Machine-learning estimates, not calculations

estimated r2SCAN predicts that Pd migration by the interstitial mechanism in HfO2 (Pca21) (polar orthorhombic, charge 0) has a hopping barrier for long-range diffusion of 1.28 eV.
surrogate r2SCAN gives Cr_int(+1) in Cu2O (cuprite) a migration barrier of 0.5 eV.
estimated r2SCAN predicts that La substituting Mo and migrating via a Mo vacancy in Mo (Im-3m) (bcc) has a long-range migration barrier of 1.8 eV.
ML-estimated r2SCAN gives interstitial Pt atoms with charge +2 in Si3N4 (β-phase) a migration barrier of 0.7 eV.
ML-estimated r2SCAN gives Zr in interstitial configuration [+2] in CaF2 (fluorite-type) an activation energy for migration of 2.27 eV.
surrogate r2SCAN gives Nb_i with charge +2 in Al2O3 (C2/m) (θ-phase) a migration barrier of 1.12 eV.
ML-r2SCAN gives Pt migration by the interstitial mechanism in InP (F-43m) (zinc-blende, charge +2) a kinetic barrier to long-range diffusion of 1.05 eV.
ML-estimated HSE06 gives interstitial nitrogen diffusion in LaAlO3 (R-3c) (rhombohedral, charge +1) a migration barrier of 2.22 eV.
estimated r2SCAN gives diffusing La interstitials [+3] in BN (F-43m) (zinc-blende) a migration barrier of 3.05 eV.
ML-r2SCAN predicts that Mn_i, q = +2 in HfSiO4 (zircon-type) has a migration barrier of 0.41 eV.
ML-HSE06 gives the +1 state of F on interstitial sites in SrTiO3 (tetragonal) a rate-limiting migration barrier of 2.15 eV.
ML-predicted r2SCAN predicts that migration of interstitial Sb in Sc2O3 (Ia-3) (bixbyite, charge -1) has a kinetic barrier to long-range diffusion of 1.12 eV.
ML-estimated r2SCAN predicts that Lu on interstitial sites in charge state +1 in SiC (4H) has a migration enthalpy of 2.29 eV.
ML-r2SCAN gives Co atom at an interstitial site, q = 0 in Ga2O3 (β-phase) a diffusion barrier of 0.07 eV.
surrogate HSE06 gives Se on the O site paired with a O vacancy with charge +2 in quartz-type GeO2 an activation energy for migration of 3.05 eV.
ML-estimated r2SCAN gives Ge_Ni + V_Ni complex in orthorhombic NiSi a long-range migration barrier of 2.38 eV.
surrogate r2SCAN predicts that N_Ru bound to a nearest-neighbour Ru vacancy in hcp Ru has an activation energy for migration of 1.75 eV.
surrogate HSE06 predicts that N_i^-1 in rhombohedral YOF has a migration enthalpy of 1.63 eV.
ML-estimated HSE06 predicts that vacancy-mediated Fe diffusion in MgO (Fm-3m) (rock-salt, on Mg's site, paired with a vacancy of Mg, charge +1) has a migration barrier of 2.96 eV.
ML-r2SCAN gives Se(i) carrying total charge +2 in Si (diamond-cubic) a migration barrier of 1.57 eV.
surrogate r2SCAN predicts that the I_O-V_O pair with charge +1 in La2O3 (hexagonal) has a kinetic barrier to long-range diffusion of 2.74 eV.
estimated r2SCAN predicts that Ti_i(0) in ZnSe (zinc-blende) has a migration barrier of 0.94 eV.
ML-r2SCAN predicts that Cr(i) carrying total charge 0 in SiGe (ordered zinc-blende) has an energy barrier for diffusion (excluding formation) of 0.77 eV.
surrogate r2SCAN predicts that S substituting O and migrating via a O vacancy, q = 0 in ZrO2 (P42/nmc) (tetragonal) has an activation energy for migration of 2.35 eV.
estimated r2SCAN predicts that Ni(N) diffusing via V(N) in TiN (Fm-3m) (rock-salt) has a long-range migration barrier of 3.34 eV.
ML-predicted r2SCAN predicts that interstitial Si atoms in the 0 charge state in bulk 2H-WS2 has a migration barrier of 0.93 eV.
surrogate HSE06 gives the 0 state of substitutional W on the Ga sublattice diffusing with a Ga vacancy in GaN (wurtzite) a migration barrier of 2.98 eV.
surrogate r2SCAN gives Se on the O site paired with a O vacancy, q = 0 in Y3Al5O12 (garnet) an activation energy for migration of 3.76 eV.
ML-r2SCAN predicts that the 0 state of Hf_Be with a neighbouring V_Be in BeO (wurtzite) has a migration energy of 2.45 eV.
ML-estimated r2SCAN predicts that Ti on interstitial sites in the +4 charge state in CdTe (F-43m) (zinc-blende) has a hopping barrier for long-range diffusion of 1.39 eV.
ML-estimated r2SCAN predicts that interstitial Ga atoms carrying total charge +1 in ZnO (wurtzite) has a migration barrier of 0.75 eV.
ML-predicted HSE06 predicts that the W interstitial in charge state +3 in TiO2 (anatase) has a kinetic barrier to long-range diffusion of 1.91 eV.